Crystal & Method & Interfacial energy γ [J/m2] \\
\hline
WB on β-Ga2O3(100) & ML-r²SCAN & 2.37 \\
YGa$_2$–GaAs(001) interface & ML-r²SCAN & 0.20 \\
Ru$_2$Si–ZnTe(110) interface & ML-r²SCAN & 1.32 \\
ScNiSi on Ga2AsP(001) & ML-r²SCAN & 0.26 \\